Learned estimates of DFT results for possibly hypothetical materials:

formula  space group  system  functional  change in net spin moment caused by a single vacancy [μB]
Zr2Se  Pna21  neutral Se vacancy  ML-DFT-r2SCAN  0.00
Zr3InCN  P4/nmm, #129  neutral nitrogen monovacancy (V_{N})  ML-DFT-r2SCAN  0.00
RuVS  P21/c  neutral Ru vacancy  ML-r²SCANh  0.01
BaBi2S4  P21/m, #11  neutral sulfur monovacancy (V_{S})  ML-DFT-r2SCAN  0.00
AlSiTe  R-3m, #166  neutral aluminum monovacancy (V_{Al})  ML-DFT-r2SCAN  0.00
Ca2ZrO3  C2/m, #12  neutral oxygen monovacancy (V_{O})  ML-DFT-r2SCAN  0.01
Zr2Ga19Fe3Cu2  P-3m1, #164  neutral iron monovacancy (V_{Fe})  ML-DFT-r2SCAN  0.71
CeZrC2  R-3m, #166  neutral carbon monovacancy (V_{C})  ML-DFT-r2SCAN  0.35
AgZn2GaSe4  I-42m, #121  neutral selenium monovacancy (V_{Se})  ML-DFT-r2SCAN  0.00
Ag3SrTe3  R-3  neutral Te vacancy  ML-r²SCAN+rVV10  0.00
Nb7Ge3  P21/m  neutral Ge vacancy  ML-DFT-r2SCAN  0.00
HgBe3Te4  I-42m, #121  neutral tellurium monovacancy (V_{Te})  ML-r²SCAN+rVV10  0.00
Nb2InN  P63/mmc, #194  neutral nitrogen monovacancy (V_{N})  ML-DFT-r2SCAN  0.00
Y5PtSb2  Pnma, #62  neutral yttrium monovacancy (V_{Y})  ML-DFT-r2SCAN  -0.89
Co8GaC4  C2/m, #12  neutral gallium monovacancy (V_{Ga})  ML-DFT (LDA)  0.23
FeSiTeO6  P42nm, #102  neutral oxygen monovacancy (V_{O})  ML-DFT-r2SCAN  0.00
Sc4NbN4  I4/m, #87  neutral nitrogen monovacancy (V_{N})  ML-DFT-r2SCAN  0.01
Pt2Fe3CrO8  R-3m, #166  neutral oxygen monovacancy (V_{O})  ML-r²SCAN+U  0.00
Cr7InN2  P4/mmm  neutral N vacancy  ML-DFT-r2SCAN  0.37
AgAl2SnSiAs5  P1, #1  neutral silver monovacancy (V_{Ag})  ML-DFT-r2SCAN  0.00
W5N6  P63/mcm, #193  neutral nitrogen monovacancy (V_{N})  ML-DFT-r2SCAN  0.00
NiHf3Se6  R3, #146  neutral selenium monovacancy (V_{Se})  ML-DFT-r2SCAN  0.01
BCrS3  P21/m  neutral S vacancy  ML-HSE06+D3  0.79
Mn5Pt  Cmmm, #65  neutral manganese monovacancy (V_{Mn})  ML-DFT-r2SCAN  3.20
Ba10MnRu4O20  I4/mmm, #139  neutral oxygen monovacancy (V_{O})  ML-DFT-r2SCAN  0.02
Sc4Rh3Si  Pmm2, #25  neutral rhodium monovacancy (V_{Rh})  ML-DFT-r2SCAN  0.00
KNiGaN  P4/nmm  neutral N vacancy  ML-DFT-r2SCAN  0.00
Co2GeO5  P-1  neutral O vacancy  ML-DFT-r2SCAN  0.00
CaScS  Pmmn, #59  neutral sulfur monovacancy (V_{S})  ML-r²SCAN+rVV10  0.00
Ag2Cr2VS6  C2/m, #12  neutral sulfur monovacancy (v_{S})  ML-r²SCAN+rVV10  1.63
Zr2ScTi2C5  Imm2, #44  neutral carbon monovacancy (V_{C})  ML-DFT-r2SCAN  0.00
Cu6Zn2B  Cmce  neutral Zn vacancy  ML-DFT-r2SCAN  0.00